Approximate values from a learned model for possibly hypothetical materials (not first-principles results).

Compound & Symmetry & Method & Result \\
\hline
La3Nd2Y2Zn3Ge4 & Imm2 & ML-r²SCAN & bulk modulus B0 64 GPa \\
(001)-oriented ZnPd2Mg2 surface & Immm & ML-r²SCAN & workfunction 3.19 eV \\